Calculated results with some random noise added

We ran approximate DFT-HSE06 on a tungsten–hydrogen defect pair (W_Hf–H_i) in monoclinic HfO2 and found that its (0/+1) CTL above the VBM is 3.23 eV.